Rough figures, taken from calculations and perturbed at random

baddeleyite-type hafnium oxide, hafnium-site strontium (Sr_Hf)
functional: approximate HSE06
remark: the host may rearrange around Sr_Hf(+1); the host may rearrange around Sr_Hf(0)
transition level ε(+1/0) measured from the VBM: 0.77 eV

HZO (#7), pair made of zirconium-site lanthanum and hafnium-site titanium (La_Zr–Ti_Hf), ordered alloy
functional: approximate HSE06
association energy (positive means attraction) for (La_Zr–Ti_Hf)^0 from La_Zr^0 + Ti_Hf^0: 0.46 eV

diamond cubic Si (Fd-3m), In on Si's site next to interstitial F
functional: approximate HSE06
association energy (positive means attraction) for Fermi level in the middle of the gap: 1.09 eV

wurtzite AlN (P63mc), Sc on Al's site next to interstitial N
functional: approximate HSE06
transition level ε(+2/+1) measured down from the CBM: 5.37 eV